Compound  Space group  System  Functional  Remark  Result
Ru3Rh on amorphous HfO2  -  -  ML-r2SCAN  a learned potential made the glass; this method failed a lab check  effective work function 4.45 eV
Sr4LaAsSe4  I4/m  -  ML-r2SCAN+rVV10  -  bulk modulus B0 49.8 GPa
potassium tin chloride K3SnCl6  No. 166  -  ML-r2SCAN+rVV10  -  formation energy per atom -1.83 eV atom⁻¹
interface of Al0.375Ga0.625P0.8125Sb0.1875 with In0.125Al0.75Ga0.125As (substrate: Ge(110))  -  -  ML-HSE06 with spin–orbit coupling  this method failed a lab check  VBM of Al0.375Ga0.625P0.8125Sb0.1875 relative to In0.125Al0.75Ga0.125As 0.17 eV
amorphous SiO2–HfO2 dielectric stack incorporating a layer of Nd–Sc–O with cation fractions of 75% Nd and 25% Sc  -  -  ML-r2SCAN  a learned potential made the glass; this method failed a lab check; the HfO2 is largely crystalline  Vth change -0.492 V
As(0001)/monolayer SnS2  -  -  ML-r2SCAN+rVV10  -  ideal work of separation (unrelaxed) 0.30 J/m²
Cd8C3OP3  No. 166  -  ML-r2SCAN  -  bulk modulus B0 73 GPa
interface of PbTiO3 with BaSnO3 (substrate: NaTaO3(001))  -  -  an ML model of a dielectric-dependent hybrid with spin–orbit coupling  this method failed a lab check  CBM of BaSnO3 relative to PbTiO3 -0.34 eV
Si  Im-3m  dilute S solute  ML-r2SCAN  -  solution enthalpy referenced to the pure solute element 0.20 eV
amorphous SiO2–HfO2 dielectric stack incorporating a layer of Ba–Ac–O with cation fractions of 75% Ba and 25% Ac  -  -  ML-r2SCAN  a learned potential made the glass; this method failed a lab check; the HfO2 is largely crystalline  Vth change -1.189 V
Y3Co2SbIn3  P-62m  -  ML-r2SCAN  -  bare plasma frequency ωpl 2.16 eV
La9In2Al intermetallic  No. 123  -  ML-r2SCAN  -  mean linear CTE at 300 K 13.0 10⁻⁶/K
Y4Te2SeO4  No. 176  -  ML-r2SCAN and r2SCAN+rVV10  -  high-frequency dielectric constant 8.1
Ge(110) covered by MgLa  -  -  ML-r2SCAN  -  interfacial energy per unit area (γ_int) -1.85 J/m²
non-crystalline Al2O3-TiO2 (36.1 mol% TiO2, balance Al2O3)  -  -  an ML model of a learned potential  -  mass per unit volume 3.29 g/cm^3
non-crystalline SiO2-B2O3-WO3 (19.8 mol% B2O3 and 16.8 mol% WO3, balance SiO2)  -  -  ML-r2SCAN  a learned potential made the glass  dielectric constant κ (static) 4.41
Hf3Ta3Cu3SbP3  Pnma  -  ML-r2SCAN  -  electron-phonon resistivity at 300 K 55 μΩ·cm
amorphous Bi86Al14 oxide  -  -  ML-r2SCAN+rVV10  a learned potential made the glass  Young's modulus 45.6 GPa
Mg(0001) on ZnTiO3(10−14) (ilmenite structure)  -  -  ML-r2SCAN+rVV10  this method failed a lab check  W_sep 1.27 J/m²
RbMnTcBr6F  No. 139  -  ML-r2SCAN+U+rVV10  -  formation energy per atom -1.26 eV atom⁻¹
Mg8V18Pd2Rh2Au  No. 36  -  ML-r2SCAN  -  formation energy per atom -0.12 eV atom⁻¹
calcium molybdenum nitride Ca5Mo2N7  No. 2  -  ML-r2SCAN  without LO-TO splitting  top zone-centre optical mode 912 cm^-1
Ni2Si(001)/AlSb(100) stack, coincidence cell 4  -  -  ML-r2SCAN+rVV10  this method failed a lab check  W_sep 2.35 J/m²
yttrium nitride YN  No. 225  300 K  ML-r2SCAN  -  isotopically pure lattice thermal conductivity 21.3 W m⁻¹ K⁻¹
interface between crystalline TaOsN2 and a-ZrO2, with 2 interfacial O atoms per nm²  -  -  ML-r2SCAN  a learned potential made the glass  work of separation W_sep without relaxation 2.94 J/m²
Be20PoS19  I-4  -  ML-r2SCAN  -  hole effective mass mp* 0.99 m_e
RaLaMgNbO6  No. 216  -  ML-HSE06  -  predicted band gap 4.65 eV
amorphous As25Si17S58  -  -  an ML model of a learned potential  -  mass per unit volume 2.33 g/cm^3
amorphous La44Si34Ti22 oxide  -  -  an ML model of a learned potential  -  mass per unit volume 4.68 g/cm^3
non-crystalline Ga0.42In0.41Zn0.17O1.415  -  -  ML-r2SCAN  a learned potential made the glass  dielectric constant κ (static) 13.8
CaMn2AlSiC6  No. 47  -  ML-r2SCAN  -  bare plasma frequency ωpl 2.45 eV
Hf3Sn2TaN6  Pmm2  -  ML-r2SCAN  -  predicted band gap 0.00 eV